Machine-learning estimates, not calculations

* Cmcm DyCl3(010)/Fm-3m BaF2(111): ML-estimated r2SCAN+rVV10 work of interfacial separation 0.25 J/m²
* Pnnm PtGe2(010)/P42/mnm GeO2(100): ML-estimated r2SCAN+rVV10 (remark: this method failed a lab check: work of separation) work of interfacial separation 0.65 J/m²
* NaTaO3(120)/Rh(001) interface: ML-estimated r2SCAN+rVV10 (remark: this method failed a lab check: a work of adhesion's change between two substrates) work of separation (WoS) 1.3 J/m²
* Im-3m Mo(100)/P6322 Ni3N(11-21): ML-estimated r2SCAN+rVV10 work of interfacial separation 4.61 J/m²
* Pm-3m Pd3Sn(110)/Pnma LaScO3(100): ML-estimated r2SCAN+rVV10 (remark: this method failed a lab check: work of separation) work of interfacial separation 1.45 J/m²
* Pnma Ir2Si(001)/Pnma MoGe2(001): ML-estimated r2SCAN+rVV10 work of interfacial separation 3.55 J/m²
* P4132 Ta3Al2C(110)/Pnma SrY2O4(001): ML-estimated r2SCAN+rVV10 (remark: this method failed a lab check: work of separation) work of interfacial separation 2.02 J/m²
* Im-3m Mo(110)/P63mc BeO(10-10): ML-estimated r2SCAN+rVV10 (remark: this method failed a lab check: work of separation) work of interfacial separation 1.33 J/m²
* P63/mmc Sr(0001)/Pm-3m YAg(111): ML-estimated r2SCAN+rVV10 work of interfacial separation 1.38 J/m²
* P63/mmc Ho(10-10) on P-3m1 BaMg2As2(0001): ML-estimated r2SCAN+rVV10 (remark: this method failed a lab check: work of separation) work of interfacial separation 1.5 J/m²
* P-3m1 NiTe2(0001)/P21/c MoO2(100): ML-estimated r2SCAN+rVV10 work of interfacial separation 0.58 J/m²
* I4/mmm Pt2Si(100)/Fddd SrN6(011): ML-estimated r2SCAN+rVV10 (remark: this method failed a lab check: work of separation) work of interfacial separation 0.59 J/m²
* F-43m LiZnP(110)/Cmce P(010): ML-estimated r2SCAN+rVV10 work of interfacial separation 0.44 J/m²
* P6/mmm ThNi2(10-10) on Pm-3m Ba3SnO(110): ML-estimated r2SCAN+rVV10 work of interfacial separation 1.55 J/m²
* P21212 Pd7Se4(010)/Pm-3m YZn(100): ML-estimated r2SCAN+rVV10 work of interfacial separation 3.82 J/m²
* Fm-3m Co2FeSi(100)/Fm-3m La(100): ML-estimated r2SCAN+rVV10 work of interfacial separation 3.72 J/m²
* Si-terminated Mo5Si3(110)/Pb(111) interface: ML-estimated r2SCAN+rVV10 (remark: this method has passed no lab check, and failed one on pairs that react) work of separation (WoS) 1.18 J/m²
* Fm-3m Ir(111)/Pnma Cs2S(100): ML-estimated r2SCAN+rVV10 (remark: this method failed a lab check: work of separation) work of interfacial separation 0.77 J/m²
* P21/m ZrTe3(001) on Cmcm BaZnOS(110): ML-estimated r2SCAN+rVV10 (remark: this method failed a lab check: work of separation) work of interfacial separation 0.51 J/m²
* P63/mmc Ti(10-10)/Fm-3m LiCl(100): ML-estimated r2SCAN+rVV10 (remark: this method failed a lab check: work of separation) work of interfacial separation 0.78 J/m²
* Pbam Y4C5(110)/I41/a SrZnF4(112): ML-estimated r2SCAN+rVV10 (remark: this method failed a lab check: work of separation) work of interfacial separation 1.68 J/m²
* Pnma YScO3(100)/Fm-3m KF(100): ML-estimated r2SCAN+rVV10 work of interfacial separation 0.7 J/m²
* P63/mmc AlTi4N3(0001)/I4/mmm ZrAl3(101): ML-estimated r2SCAN+rVV10 work of interfacial separation 3.71 J/m²
* P3121 IrGe4(10-11)/P4/mbm Ta3B2(100): ML-estimated r2SCAN+rVV10 work of interfacial separation 3.83 J/m²